Task: estimate the ML-r2SCAN on a learned potential's paths result for Ba vacancy migration in Ba2O4Sn in #55 (ion charge: 2, path: the easiest).
Answer: migration barrier 0.57 eV

Q: What does ML-HSE06 on a learned potential's paths give for migration of the Se interstitial in Ce2H2SeTe in #164 (path: the easiest)?
A: The migration barrier is 0.64 eV.

Task: estimate the ML-r2SCAN on a learned potential's paths result for migration of the In interstitial in InPTeZn in #31 (ion charge: 3, path: the easiest).
Answer: migration barrier 0.56 eV

Task: estimate the ML-r2SCAN on a learned potential's paths result for migration of the C interstitial in C4Nb3W in #166 (path: the easiest).
Answer: migration barrier 0.89 eV

Task: estimate the ML-r2SCAN on a learned potential's paths result for I migration by the vacancy mechanism in RbBiIF3 in C2/m (charge: 1, path: the easiest).
Answer: migration barrier 0.61 eV

Task: estimate the ML-r2SCAN on a learned potential's paths result for O vacancy migration in BaO6Ta4 in #123 (path: the easiest).
Answer: migration barrier 2.34 eV

Task: estimate the ML-HSE06 on a learned potential's paths result for Se vacancy migration in Sb2Se3 in #167 (ion charge: -2, path: the easiest).
Answer: migration barrier 0.57 eV

Q: What does ML-HSE06 on a learned potential's paths give for O migration by the vacancy mechanism in Co5TeO7 in P21 (charge: -2, path: the easiest)?
A: The migration barrier is 0.83 eV.

Task: estimate the ML-r2SCAN on a learned potential's paths result for migration of the Cd interstitial in CdTe in #216 (ion charge: 2, path: the easiest).
Answer: migration barrier 0.46 eV

Task: estimate the ML-r2SCAN+rVV10 on a learned potential's paths result for La migration by the vacancy mechanism in La4Bi3As in Immm (charge: 3, path: the easiest).
Answer: migration barrier 1.86 eV

Q: What does ML-r2SCAN+rVV10 on a learned potential's paths give for migration of the Sr interstitial in SrTe2Tl2 in #166 (ion charge: 3, path: the easiest)?
A: The migration barrier is 0.78 eV.

Q: What does ML-HSE06 on a learned potential's paths give for Lu vacancy migration in FeLu2MnO6 in #14 (ion charge: 2, path: the easiest)?
A: The migration barrier is 2.63 eV.